Neural-network predictions for real and hypothetical materials (not calculations).

| Crystal | Space group | System | Method | Remark | Result |
|---|---|---|---|---|---|
| SnBiAsTe | R3m, rhombohedral | - | ML-r2SCAN | - | solar absorptance of an opaque sample 34 % |
| K3Ca3Sb2As2 | C2/c, monoclinic | at 300 K | ML-r²SCAN+rVV10 | - | median relaxation time of heat-carrying phonons 8 ps |
| Sc2GeMo2Se | P4/nmm, tetragonal | - | ML-r2SCAN | - | imaginary part of the interband dielectric function at 1.25 eV 21 |
| BaIrBi3 | Pmn21, orthorhombic | - | ML-r²SCAN+rVV10 | - | D(EF) with spin-orbit interaction 0.55 per eV per atom |
| AlFe3Pt4 | Pmma, orthorhombic | - | ML-r2SCAN | - | N(EF) 0.46 per eV per atom |
| LiNi3(PO4)(P2O7) | C2221, orthorhombic | - | ML-r²SCAN+U shifted to the HSE06 gap | - | α_direct at λ = 589 nm 0 per μm |
| Mo(110) on CeO2(110) (fluorite structure) | - | - | ML-r²SCAN+rVV10 | this method failed a lab check | work of adhesion Wad (at most 2γ_metal) 2.5 J/m² |
| Ta4NiAl | P4/nbm, tetragonal | - | ML-r2SCAN | - | energy of cohesion 6.9 eV/atom |